Calculated results with some random noise added

Calculations on V_O-Mg_Hf in ordered Hf0.5Zr0.5O2 (space group Pc) (modeled as an ordered alloy) with approximate HSE yield an Eb ((Mg_Hf–V_O)′ from Mg_Hf′′ + V_O^{•}, energy cost of separating the pair) of 0.6 eV.
With approximate HSE, we obtain for Y_Hf-Lu_Hf in monoclinic hafnium dioxide (remark: the host may rearrange around Lu_Hf–Y_Hf(+2); the host may rearrange around Lu_Hf–Y_Hf(+1)) a (2+/1+) level relative to the valence band maximum of 0.17 eV.
With approximate HSE, we obtain for Si_C-F_C in 4H-silicon carbide a (0/1-) level's depth below the conduction band minimum of -0.4 eV.